Estimates, from a fitted model

Columns: ML-estimated melting point [K]; ML-estimated Debye temperature θ_D [kelvins]; ML-estimated volume per atom [Å³ per atom]; ML-estimated polycrystalline bulk modulus [GPa]
SrEu2O4 = 2252 359 15.3 120
Mg2PtSe2S2 = 1223 263 21 55
K4Sn5O12 = 1738 433 14.5 100
ScCoO2 = 2154 520 11.3 160
K2CoO4 = 831 274 16.8 32
V5N3 = 2410 668 10.1 260
Ce3TaC2O11 = 1859 388 13.1 110
SOF2 = 164 159 16.3 6.2
CsLa2Br7 (Pnma) = 996 149 35 20
YNb3 = 1871 214 21 120
PrTl = 1427 146 29 51
ytterbium dioxide (Fd-3m) = 2226 404 12.1 180
Mn3.6Sn0.4 = 1458 376 13.7 100
KTaP6O18 = 1045 390 14.1 31
La0.4Lu0.6As (Fm-3m) = 2373 280 25 80
SrSi4 = 1236 423 21 70
Ho26Ru8Ga9 = 1287 224 24 75
In2AuSe3I = 1015 144 30 26
TiCo3I9 = 671 126 34 14
Na8PbO6 = 1230 405 13.7 57
K3NdF6 = 1278 283 19.0 34
LiHg2 = 644 143 19.8 38
Nb2Si = 2718 484 16.3 190
TeCd2 = 863 147 28 40